crystal & symmetry & case & method & remark & result \\
\hline
CoSi$_2$ (110)/ML WSe$_2$ junction & - & - & ML-r2SCAN+rVV10 & - & unrelaxed work of separation 0.51 J/m² \\
CsSeH·H$_2$O & Cmc2$_1$, No. 36 & - & ML-r2SCAN+rVV10 & - & predicted band gap 3.55 eV \\
BeGaAl$_2$GeN$_5$ & I4/m, No. 87 & - & ML-r2SCAN & without LO-TO splitting & highest zone-center phonon 862 cm⁻¹ \\
GeTeS glass (atomic ratio Ge:Te:S = 58:15:27) & - & - & ML-r2SCAN with HSE06's shift & a learned potential made the glass; this method failed a lab check & predicted Tauc gap 0.47 eV \\
YMgZn & P2$_1$, No. 4 & (10$\bar{1}$) surface & an ML model of the study of adsorption in HSE06+D4 (starting from r2SCAN+rVV10's structures) & - & adsorption energy of CO by HSE06+D4 -2.02 eV \\
MgTe & P63mc & Te vacancy & ML-HSE06 & further charges may be stable & transition level above valence band (0/-1) 3.00 eV \\
stack of two CrTe$_3$ monolayers & - & - & ML-r2SCAN+rVV10 & this method failed a lab check & work of separation 0.417 J/m² \\
Na2Sc2HfS6 & C2/m & - & ML-r2SCAN & - & hole mass 0.72 m_e \\